Machine-learning estimates, not calculations

We ran surrogate HSE06 on a nearest-neighbor pair of O in place of one C atom and Ge in place of one Si atom in 3C-SiC (space group F-43m) (remark: shallow levels aren't counted) and found that its +1/0 thermodynamic level (from VBM) is 2.15 eV.
When the Al_Hf-Co_i pair in polar orthorhombic HfO2 is calculated with surrogate HSE06 (remark: shallow levels aren't counted), the E(-1/-2) − E_VBM is 5.29 eV.
We ran surrogate HSE06 on the As_O-B_Al complex in α-Al2O3 (space group R-3c) (remark: shallow levels aren't counted) and found that its +3/+1 thermodynamic level (from VBM) is 2.16 eV.
We ran ML-estimated HSE06 on Y on Al's site next to interstitial Cr in wurtzite AlN (remark: shallow levels aren't counted) and found that its E(+1/0) − E_VBM is 3.77 eV.
We ran ML-estimated HSE06 on a sodium interstitial beside substitutional silver on the silicon sublattice in diamond cubic Si (remark: shallow levels aren't counted) and found that its +1/0 level relative to the VBM is 0.37 eV.